A fitted model's guesses for materials that may not exist (not calculations):

formula & space group & method & solar absorptance of an opaque sample [%] \\
\hline
Hf4ZrGa & C2/m & ML-r²SCAN & 38.9 \\
Y$_3$Rh$_4$Sn & R$\bar{3}$m & ML-r²SCAN & 46.4 \\
GaSc$_6$N & P$\bar{1}$ & ML-r²SCAN & 48.3 \\
Cu5Pt4Zn & P4/mmm & ML-r²SCAN & 31.4 \\
AuScTe$_3$ & P4$_2$/n & ML-r²SCAN & 57.9 \\
CaRuB$_5$ & P4/mmm & ML-r²SCAN & 52.2 \\
Ba$_2$Ag$_2$Zn$_{15}$ & R$\bar{3}$m & ML-r²SCAN & 27.2 \\
Ra$_2$Yb$_3$Fe$_{12}$Sb$_7$P$_{15}$ & P4mm & ML-r²SCAN & 51.1 \\
SrAuAl$_2$ & Cmcm & ML-r²SCAN & 43.1 \\
La$_2$NiRuGe$_2$ & P$\bar{4}$m2 & ML-r²SCAN & 48.2 \\
Y$_8$NAs$_3$S$_3$ & R$\bar{3}$m & ML-r2SCAN+rVV10 & 58.4 \\
Ga$_2$Pt$_5$Se$_7$ & P6/mmm & ML-r²SCAN & 54.1 \\
Sr2AgGa3Ge4 & P-4m2 & ML-r²SCAN & 39.8 \\
Y$_8$GaNiAs$_3$ & P2 & ML-r2SCAN+rVV10 & 54.1 \\
Zr$_5$Ti$_2$Al$_6$GePd & Amm2 & ML-r²SCAN & 43.9 \\
La$_6$ZrGa$_2$CoRh$_4$ & P$\bar{3}$m1 & ML-r²SCAN & 42.8 \\
Mg$_4$InAl$_5$ & I$\bar{4}$3m & ML-r²SCAN & 11.7 \\
Ba$_5$Ca$_5$Si$_{20}$Bi$_6$Pd$_3$ & P4/mmm & ML-r²SCAN & 50.8 \\
PtPd$_6$Mn$_2$ & C2/m & ML-r²SCAN & 33.4 \\
Sc$_2$ZnN & R$\bar{3}$m & ML-r²SCAN & 48.9 \\
Ca$_3$Hf$_2$Sc$_6$Re$_2$Pt$_9$ & R$\bar{3}$ & ML-r²SCAN & 43.9 \\
CaNb$_2$Co$_3$ & P4/mmm & ML-r²SCAN & 47.1 \\
MoBInC & P-3m1 & ML-r²SCAN & 47.9 \\
Rb3Ba3SrZn9Ir6Rh2 & P6/mmm & ML-r²SCAN & 50.8 \\